Neural-network predictions for materials that may not exist:

| crystal | theory | remark | predicted Eg (Tauc) [eV] |
|---|---|---|---|
| melt-quenched amorphous (SiO2)0.626(ZnO)0.257(B2O3)0.061(Al2O3)0.056 | ML-r2SCAN with HSE06's shift | a learned potential made the glass; this method failed a lab check | 5.07 |
| amorphous Te40Zr32Bi22Hf6 oxide | ML-r2SCAN with HSE06's shift | a learned potential made the glass; this method failed a lab check | 3.75 |
| melt-quenched amorphous In37As27Te36 | ML-r2SCAN with HSE06's shift | a learned potential made the glass; this method failed a lab check | 0.55 |
| melt-quenched amorphous (Al2O3)0.289(SiO2)0.296(BaO)0.296(B2O3)0.12 | ML-r2SCAN with HSE06's shift | a learned potential made the glass; this method failed a lab check | 6.17 |
| melt-quenched amorphous (TeO2)0.675(Lu2O3)0.272(Al2O3)0.053 | ML-r2SCAN with HSE06's shift | a learned potential made the glass; this method failed a lab check | 3.85 |
| amorphous Ge31Se45Te24 | ML-r2SCAN with HSE06's shift | a learned potential made the glass; this method failed a lab check | 1.04 |
| melt-quenched amorphous (P2O5)0.4(Ta2O5)0.39(La2O3)0.21 | ML-r2SCAN with HSE06's shift | a learned potential made the glass; this method failed a lab check | 5.17 |
| melt-quenched amorphous Al0.51Hf0.49O0.698N0.698 | ML-r2SCAN with HSE06's shift | a learned potential made the glass; this method failed a lab check | 3.67 |